Surrogate-model predictions

At the ML-predicted r2SCAN level, migration of the tantalum interstitial in wurtzite beryllium oxide [P6₃mc] (q = +5) shows a migration barrier of 2.77 eV.
According to ML-predicted r2SCAN, vacancy-mediated arsenic diffusion on the carbon sublattice in diamond-cubic carbon [Fd-3m] (q = 0) has a migration barrier of 8.02 eV.
At the surrogate r2SCAN level, migration of the sulfur interstitial in 4H-silicon carbide [P6₃mc] (q = -2) shows a migration barrier of 1.61 eV.
At the estimated HSE06 level, vacancy-mediated iron diffusion on the aluminum sublattice in corundum alumina [R-3c] (q = -4) shows a migration barrier of 2.35 eV.
According to ML-estimated r2SCAN, Sb migration by the interstitial mechanism in CdTe [F-43m] (zinc-blende, charge +2) has a migration barrier of 0.71 eV.
According to ML-predicted HSE06, migration of the hafnium interstitial in silicon (q = +2) has a migration barrier of 2.07 eV.
According to estimated HSE06, vacancy-mediated potassium diffusion on the germanium sublattice in germanium (q = -2) has a migration barrier of 2.22 eV.
At the ML-predicted r2SCAN level, migration of the manganese interstitial in rhombohedral lanthanum aluminate [R-3c] (q = +1) shows a migration barrier of 1.73 eV.
According to ML-estimated r2SCAN, vacancy-mediated nitrogen diffusion on the oxygen sublattice in monoclinic hafnium oxide [P2₁/c] (q = +3) has a migration barrier of 2.03 eV.
At the ML-r2SCAN level, migration of the tungsten interstitial in cuprite cuprous oxide [Pn-3m] (q = +3) shows a migration barrier of 0.97 eV.
At the ML-predicted r2SCAN level, migration of the hafnium interstitial in rhombohedral lithium tantalate [R3c] (q = +2) shows a migration barrier of 1.71 eV.
At the ML-r2SCAN level, migration of the fluorine interstitial in niobium shows a migration barrier of 0.74 eV.
According to ML-estimated r2SCAN, vacancy-mediated indium diffusion on the silicon sublattice in fluorite-type nickel disilicide [Fm-3m] has a migration barrier of 1.96 eV.
According to surrogate r2SCAN, migration of the calcium interstitial in bulk 2H-molybdenum disulfide [P6₃/mmc] (q = +2) has a migration barrier of 1.39 eV.
According to ML-r2SCAN, migration of the sodium interstitial in tetragonal zirconia [P4₂/nmc] (q = +1) has a migration barrier of 1.98 eV.
At the ML-estimated HSE06 level, migration of the tin interstitial in zinc oxide (q = 0) shows a migration barrier of 0.96 eV.
According to ML-predicted r2SCAN, I migration by the interstitial mechanism in BN [P63/mmc] (hexagonal, charge +1) has a migration barrier of 0.22 eV.
At the ML-predicted r2SCAN level, vacancy-mediated iron diffusion on the titanium sublattice in anatase titanium dioxide [I4₁/amd] (q = 0) shows a migration barrier of 2.38 eV.
According to ML-predicted r2SCAN, Zr migration by the interstitial mechanism in CaF2 [Fm-3m] (fluorite-type, charge +4) has a migration barrier of 2.62 eV.
According to estimated r2SCAN, I migration by the vacancy mechanism in La2O3 [P-3m1] (hexagonal, on O's site, paired with a vacancy of O, charge +1) has a migration barrier of 1.88 eV.
At the surrogate r2SCAN level, H migration by the interstitial mechanism in In2O3 [Ia-3] (bixbyite, charge +1) shows a migration barrier of 0.77 eV.
At the ML-predicted HSE06 level, migration of the chromium interstitial in magnesium oxide (q = 0) shows a migration barrier of 0.47 eV.
At the ML-estimated r2SCAN level, vacancy-mediated hafnium diffusion on the scandium sublattice in bixbyite scandium oxide [Ia-3] (q = -2) shows a migration barrier of 3.29 eV.
According to estimated r2SCAN, migration of the platinum interstitial in zinc-blende ZnS [F-43m] (q = 0) has a migration barrier of 0.85 eV.
At the ML-estimated HSE06 level, migration of the phosphorus interstitial in bulk 2H-tungsten disulfide [P6₃/mmc] (q = +1) shows a migration barrier of 0.93 eV.
According to surrogate r2SCAN, migration of the gold interstitial in zinc telluride (q = -1) has a migration barrier of 0.71 eV.
At the ML-estimated r2SCAN level, migration of the gold interstitial in gallium nitride (q = -1) shows a migration barrier of 0.98 eV.
At the estimated r2SCAN level, vacancy-mediated chromium diffusion on the carbon sublattice in rock-salt titanium carbide [Fm-3m] shows a migration barrier of 4.7 eV.
According to ML-r2SCAN, In migration by the vacancy mechanism in ZrN [Fm-3m] (rock-salt, on N's site, paired with a vacancy of N) has a migration barrier of 3.99 eV.
According to ML-estimated r2SCAN, vacancy-mediated hafnium diffusion on the aluminum sublattice in aluminum nitride (q = -2) has a migration barrier of 2.81 eV.
At the estimated r2SCAN level, migration of the barium interstitial in α-quartz silica [P3₂21] (q = +2) shows a migration barrier of 0.5 eV.
At the ML-predicted r2SCAN level, Cu migration by the interstitial mechanism in ZnSe [F-43m] (zinc-blende, charge +2) shows a migration barrier of 0.34 eV.